A fitted model's guesses for materials that may not exist (not simulated directly)

Compound; Symmetry; Method; Result
Co7Sb2O12; P-1; ML-DFT-r2SCAN; optical dielectric constant 4.9
Na2Y2PaS6; P-1; ML-HSE06, on the structure from r2SCAN+rVV10; HSE06 electronic dielectric constant 4.7
Ba2InVO6; Pna2_1; ML-DFT-r2SCAN; r2SCAN-calculated ε_inf 4.3
monoclinic lanthanum scandium borate; C2/c; ML-DFT-HSE06; optical dielectric constant 3.3
Ag6Zr2S7; P2/c; ML-DFT-r2SCAN; r2SCAN-calculated ε_inf 9
K4Si5O12; R3; ML-DFT-HSE06; optical dielectric constant 2.2
Sc8ZnCd3Se16; P-4m2; ML-DFT-r2SCAN; r2SCAN-calculated ε_inf 7.6
BaY2Fe3Se5; Cm; ML-DFT-r2SCAN; optical dielectric constant 12